Output of a DFT surrogate for possibly hypothetical materials.

compound, symmetry, case, functional, remark, result
CsBa(BH4)3, P21212, (001) surface, ML-r2SCAN meta-GGA, -, surface energy 0.1 J/m2
a-(SnO2)0.485(Al2O3)0.212(Li2O)0.167(Ga2O3)0.136, -, -, ML-r2SCAN+rVV10, a learned potential made the glass, formation energy -2.3 eV/atom
In6IBr5, No. 12, -, ML-r2SCAN+rVV10, -, mean electron mass 0.3 m_e
Gd(IO3)3, No. 14, S incorporated on the Gd sublattice, ML-HSE06 hybrid DFT, further charges may be stable, transition level above valence band (0/-1) 2.8 eV
rhombohedral BiFeO3(11-20)/cubic SrS(100) heterostructure, -, -, ML-r2SCAN+rVV10 with HSE06 band edges, -, valence offset (film less substrate) -0.8 eV
AlGaSb2(001) covered by NiGa, -, -, ML-r2SCAN with HSE06 band edges, this method failed a lab check, electron barrier 0.5 eV
Ba4Tl2W3O12, No. 164, -, ML-r2SCAN+rVV10, -, mean electron mass 1.4 m_e
Al in Au at 500 K, -, -, ML-r2SCAN meta-GGA, -, free energy of segregation to grain boundaries -0.3 eV